ML-r2SCAN+rVV10 gives a-TiSiH (atomic ratio Ti:Si:H = 73:17:10, 2.170 g/cc) (remark: a learned potential made the glass) an elastic modulus of 125 GPa.